{"compound": "Ti2PSe2 (10-14) surface", "space_group": "R-3m, #166", "method": "ML-r2SCAN+rVV10", "surface energy σ [J/m^2]": 0.6}
{"compound": "glassy Zn0.71Ge0.25Y0.04Ox", "method": "ML-r2SCAN+rVV10", "remark": "a learned potential made the glass", "Young's modulus [GPa]": 86}
{"compound": "Ca5Sb3 on Si(001)", "method": "ML-DFT (r2SCAN)", "interfacial energy γ [J/m^2]": 0.5}
{"compound": "monolayer PtS2 on HfTe2", "method": "ML-r2SCAN+rVV10", "unrelaxed interfacial cleavage energy [J/m^2]": 0.2}
{"compound": "Ra2TiO4 (112) surface", "space_group": "I4/mmm, #139", "system": "from the bulk band edges", "method": "ML-r2SCAN+U", "ionization energy [eV]": 4.1}
{"compound": "GeN2Br2", "space_group": "C2/m", "system": "N vacancy", "method": "ML-hybrid DFT (HSE06)", "remark": "further charges may be stable", "(0/+) thermodynamic transition level above the valence band edge [eV]": 0.9}
{"compound": "glassy GeSnOx (Ge:Sn = 80:20)", "method": "ML-r2SCAN+rVV10", "remark": "a learned potential made the glass", "Young's modulus [GPa]": 54}
{"compound": "Ti2Cu3Ag3Te8", "space_group": "P21/c, #14", "method": "ML-r2SCAN+U", "remark": "without LO-TO splitting", "top zone-centre optical mode [cm-1]": 278}
{"compound": "Li4MoO5", "space_group": "P-1, #2", "method": "ML-r2SCAN+U", "E_f [eV per atom]": -2.3}
{"compound": "glassy In0.5P0.39Ta0.11Ox", "method": "ML-r2SCAN with HSE06's shift", "remark": "a learned potential made the glass; this method failed a lab check", "predicted Tauc gap [eV]": 4.2}
{"compound": "tetragonal FeSn2(110)/rhombohedral Bi2Se3(0001) stack, coincidence cell 2", "method": "ML-r2SCAN+rVV10", "remark": "this method failed a lab check", "interfacial work of separation [J/m^2]": 0.6}
{"compound": "glassy Al0.76Sr0.18La0.06Ox", "method": "ML-r2SCAN+rVV10", "remark": "a learned potential made the glass", "Young's modulus [GPa]": 106}
{"compound": "Ir(001)/orthorhombic perovskite-structured CaTiO3(001)", "method": "ML-r2SCAN+rVV10 with HSE06 band edges", "n-type Schottky barrier [eV]": 0.6}
{"compound": "AuSO4", "space_group": "C2/c, #15", "method": "ML-DFT (r2SCAN)", "remark": "without LO-TO splitting", "top zone-centre optical mode [cm-1]": 1181}
{"compound": "Ca2CdSe3", "space_group": "P1", "method": "ML-DFT (r2SCAN)", "r2SCAN-BTE orientationally averaged lattice thermal conductivity at room temperature in the isotopically pure limit [W m-1 K-1]": 1.4}
{"compound": "Ni6C4As", "space_group": "P1, #1", "method": "ML-DFT (r2SCAN)", "E_f [eV per atom]": 0.1}
{"compound": "IrTe2 on AlP(001)", "method": "ML-DFT (r2SCAN)", "interfacial energy γ [J/m^2]": 0.8}
{"compound": "Sc3HfIn", "space_group": "P21/m, #11", "method": "ML-DFT (r2SCAN)", "E_f [eV per atom]": -0.2}
{"compound": "Ca2Ag2O5", "space_group": "Pbam", "method": "ML-DFT (r2SCAN)", "remark": "without LO-TO splitting", "top zone-centre optical mode [cm-1]": 602}
{"compound": "MgS0.8125Te0.1875/AlP on In0.5Al0.5As(001)", "method": "ML-HSE06 + spin-orbit coupling", "remark": "this method failed a lab check", "hole barrier from MgS0.8125Te0.1875 into AlP [eV]": -0.8}
{"compound": "Pm-3m PdCu3(100) on Pm-3m BaZrO3(100)", "method": "ML-r2SCAN+rVV10", "remark": "this method failed a lab check", "interfacial work of separation [J/m^2]": 1.5}
{"compound": "film of LuSi on InAlP2(001)", "method": "ML-DFT (r2SCAN)", "interfacial energy γ [J/m^2]": -0.4}
{"compound": "glassy Si0.28Hf0.28Sc0.24Zr0.2Ox", "method": "ML-r2SCAN+rVV10", "remark": "a learned potential made the glass", "per-atom formation energy [eV per atom]": -3.5}
{"compound": "HfP2O7", "space_group": "P21, #4", "method": "ML-hybrid DFT (HSE06)", "predicted band-gap energy [eV]": 7.4}
{"compound": "Ni4GaGe (110) surface", "space_group": "Pmc21, #26", "method": "ML-DFT (r2SCAN)", "workfunction [eV]": 4.7}
{"compound": "CaRe6Si4", "space_group": "P-6m2, #187", "method": "ML-PBEsol + spin-orbit coupling", "electrical resistivity at 300 K [μΩ-cm]": 81}
{"compound": "FeP2 (101) surface", "space_group": "Pnnm, #58", "method": "ML-RPBE", "DFT (RPBE) adsorption energy for N* [eV]": 0.4}
{"compound": "Os3V on amorphous Al2O3", "method": "ML-DFT (r2SCAN)", "remark": "a learned potential made the glass; this method failed a lab check", "effective gate work function φm,eff [eV]": 4.4}
{"compound": "Ba3LaRhO6 (10-14) surface", "space_group": "R-3c, #167", "system": "from the bulk band edges", "method": "ML-r2SCAN+rVV10", "ionization energy [eV]": 3.1}
{"compound": "Pb(001)/rhombohedral perovskite-structured LaAlO3(10−14)", "method": "ML-r2SCAN+rVV10 with HSE06 band edges", "n-type Schottky barrier [eV]": 1.5}
{"compound": "BaMgPd2In2", "space_group": "P-3m1, #164", "method": "ML-DFT (r2SCAN)", "plasma frequency [eV]": 4.8}
{"compound": "IrPt3", "space_group": "P63/mmc, #194", "method": "ML-DFT (r2SCAN)", "predicted band-gap energy [eV]": 0.0}